Estimates for ideal, clean interfaces

C15 PrMg₂(100) on top of cubic TiN(100); ML-estimated r²SCAN+rVV10; work of separation W_sep: 1.8 J m⁻²
fcc Pt(111) on top of tetragonal AlGaAs₂(112) [zincblende (110)]; ML-estimated r²SCAN+rVV10 (remark: this method failed a lab check: work of separation); work of separation W_sep: 2.7 J m⁻²
zircon-type GdVO₄(100) on top of trigonal SnS₂(0001); ML-estimated r²SCAN+rVV10; work of separation W_sep: 0.3 J m⁻²
cubic Laves phase HfMo₂(100) on top of α-Al(111); ML-estimated r²SCAN+rVV10; work of separation W_sep: 4.3 J m⁻²
Zr(0001)/B-terminated Ta₂B(001) (CuAl2 structure); ML-estimated r²SCAN+rVV10 (remark: this method has passed no lab check, and failed one on pairs that react); work of separation W_sep: 4.6 J m⁻²
tetragonal Ba₂ZrO₄(001) on top of tetragonal BaZrN₂(001); ML-estimated r²SCAN+rVV10; work of separation W_sep: 1.4 J m⁻²
Cmc21 BaMgF4(010) on Fm-3m ZrO2(110); ML-estimated r²SCAN+rVV10; work of separation W_sep: 0.9 J m⁻²
F-43m ZnS(111)B on R-3 CrBr3(0001); ML-estimated r²SCAN+rVV10; work of separation W_sep: 0.4 J m⁻²